At the ML-r2SCAN + SOC level, C₂₂H₂₂MnN₈O₆S₂ (P1̄) shows a coefficient α of the SOC-induced valence-band spin splitting of 0.000 eV Å. According to ML-r2SCAN+U+rVV10 shifted to the HSE06 gap, C₈K₁₆Mn₃N₆O₁₆ (P1̄) has an estimated energy difference ΔE (absorption onset minus band gap) of 0.52 eV. At the ML-DFT (r2SCAN) level, RhPdGe₄ (R3̄m) shows an ωp,max of 5.8 eV. At the ML-DFT (r2SCAN) level, Sr3Ni2Cu2As4 (P-3m1) shows a Js of 0.02 T.